Estimates, from a fitted model

For each compound: ML-estimated enthalpy of formation from the elements [eV/at.]; ML-estimated Debye temperature [K]; ML-estimated linear thermal expansion coefficient [10⁻⁶/K]
AgDyF4: -3.3, 279, 17.1
RbIF2: -2.0, 155, 40.3
Ni2AgGa: -0.18, 327, 14.3
Mg4Tl3Zn2In3Sb10: -0.18, 185, 11.6
NaEr3B3H19: -0.35, 399, 20.3
LiAl3CoF13: -3.4, 543, 13.1
Eu2Ni2O5 (Pna2_1, orthorhombic): -2.4, 384, 9.5
K3AgTe2: -1.0, 142, 28.9
GeCr2: -0.12, 439, 16.5
Sr6TmGa4N9: -0.9, 385, 10.9
RbSnSbBr2: -1.0, 147, 29.1
Co9.68Mo3.32: -0.05, 509, 9.4
OsGa: -0.13, 338, 9.1
Ir8Pt (I4/mmm, tetragonal): 0.03, 363, 6.7
CaSN2: -0.58, 393, 19.7
DyYNbAlO7: -3.5, 518, 8.0
Ca2Mg2SiN4: -1.2, 630, 9.8
Rb9GaC6O15: -1.9, 244, 27.5
TlBrO2F2: -0.9, 166, 33.0
NaCoCl4: -1.3, 195, 27.0
Br5Cl4RbTe2Zr: -1.2, 133, 30.4
Cs2Al3FeF14: -3.5, 354, 14.6
Y3Ge8: -0.57, 345, 14.7
Rb3CdSn3I11: -0.9, 113, 30.9